Machine-learning estimates for real and hypothetical materials.

We ran ML-DFT (r2SCAN) on the (100) surface plane of LaMg4Cu2 [No. 136] and found that its surface formation energy is 1.0 J m-2.

We ran ML-hybrid DFT (HSE06) on Zr3AuMo [Cmcm] and found that its predicted energy band gap is 0.0 eV.

When YCuGa [No. 62] is calculated with ML-r2SCAN+rVV10, the ΔEf is -0.6 eV/atom.

When In0.875Ga0.125As/Ge0.875Sn0.125 on GaAs(001) is calculated with ML-HSE06+SOC (remark: this method failed a lab check), the conduction band lineup (Ge0.875Sn0.125 measured from In0.875Ga0.125As) is 0.4 eV.

When Mg8Hg3MoW2S16 [No. 2] is calculated with ML-hybrid DFT (HSE06), the ΔEf is -1.0 eV/atom.

We ran ML-hybrid DFT (HSE06) on a neutral O monovacancy in CdSO3 (cadmium sulfite) [No. 14] (O-rich) and found that its E_f is 3.1 eV.

We ran ML-hybrid DFT (HSE06) on the (001) surface of Y3VO5(OLi)3 [P21/m] (from the bulk band edges) and found that its ionization energy is 4.7 eV.

We ran ML-r2SCAN+rVV10 with HSE06 band edges on delafossite PtCoO2(0001)/trigonal AgScSe2(10-10) (remark: this method failed a lab check) and found that its n-type barrier height is 0.8 eV.

We ran ML-r2SCAN with HSE06 band edges on Se on the Ge site in Al4GeAs2Se [No. 82] (growth conditions giving the lowest defect formation energy) (remark: further charges may be stable) and found that its defect formation energy at mid-gap is 0.6 eV.

When a dilute Ba solute in Ta [Im-3m] is calculated with ML-DFT (r2SCAN), the enthalpy of dissolution of the solute from its elemental form is 5.0 eV.

We ran ML-r2SCAN with HSE06 band edges on W on the Mg site in Mg3WN4 [No. 31] (remark: further charges may be stable) and found that its donor level (0/+) above Ev is 3.2 eV.

When V4Si5As3 [No. 99] is calculated with ML-DFT (r2SCAN), the ħω_p is 2.4 eV.